Learned estimates of DFT results for possibly hypothetical materials

| Formula | Space group | Case | Method | Surface energy [J/m²] |
|---|---|---|---|---|
| orthorhombic Al4Ga3Zn | Pmna | (111) surface | ML-r2SCAN | 0.70 |